crystal; symmetry; method; highest polar LO phonon frequency [cm⁻¹]
triclinic SrCo2SiSe3S; P1, #1; ML-r²SCAN and r²SCAN+rVV10; 527
rhombohedral CdMgCr2O8; R-3, #148; ML-r²SCAN+U and HSE06; 1033
rhombohedral Sb2Sr2S5; R3m, #160; ML-r²SCAN and r²SCAN+rVV10; 325
CdSe; P42/mbc; ML-r2SCAN; 210
Al2Ag3RhSe2S3; I41/a; ML-r2SCAN; 474
rhombohedral Zn3SrMg2Te2O12; R3m, #160; ML-r2SCAN; 775
triclinic Sr3CuRe2F16; P-1, #2; ML-r2SCAN; 640
tetragonal SrHgTe2; P-4m2, #115; ML-r²SCAN and r²SCAN+rVV10; 161
rhombohedral rubidium iodate; R3c, #161; ML-r2SCAN; 806
triclinic KY(SeO3)Cl2; P-1, #2; ML-r2SCAN; 869
monoclinic Y8GeSi7O28; Cm, #8; ML-r2SCAN; 1121
AgCdBeBS4; I-4; ML-r²SCAN and r²SCAN+rVV10; 677
orthorhombic Rb3NdSb2O6; P212121, #19; ML-r2SCAN; 735
tetragonal Fe2O5; I4/m, #87; ML-r²SCAN+rVV10 and r²SCAN; 974
orthorhombic Nd3NbO7; C2221, #20; ML-r2SCAN; 805
orthorhombic CaCo(SO4)2; Imm2, #44; ML-r²SCAN+U and HSE06; 1301